Machine-learning estimates, not calculations

With estimated r²SCAN+rVV10, we obtain for hexagonal MoC(10-10) deposited on tetragonal BaSrTi2O6(110) [perovskite (100)] (remark: this method failed a lab check: work of separation) a work of separation W_sep of 1.33 J/m².
With estimated r²SCAN+rVV10, we obtain for cubic BaTe(100) deposited on monoclinic HfZrO4(001) [ferroelectric hafnia (100)] a work of separation W_sep of 0.89 J/m².
With estimated r²SCAN+rVV10, we obtain for Fm-3m TbN(100) on Cmc21 Gd3GaO6(110) a work of separation W_sep of 1.16 J/m².
With estimated r²SCAN+rVV10, we obtain for Fm-3m Au(110) on Ima2 Sr2In2O5(100) (remark: this method failed a lab check: work of separation) a work of separation W_sep of 1.76 J/m².
Calculations on cubic SrS(100) deposited on tetragonal GeO2(100) with estimated r²SCAN+rVV10 yield a work of separation W_sep of 0.73 J/m².
Calculations on hexagonal WC(10-10) deposited on hexagonal WSe2(0001) with estimated r²SCAN+rVV10 (remark: this method failed a lab check: work of separation) yield a work of separation W_sep of 0.47 J/m².
Calculations on cubic Ir(111) deposited on α2-Ti3Al(0001) with estimated r²SCAN+rVV10 yield a work of separation W_sep of 6.1 J/m².
Calculations on tetragonal ZnCN2(110) deposited on rhombohedral LiRhO2(0001) with estimated r²SCAN+rVV10 yield a work of separation W_sep of 0.63 J/m².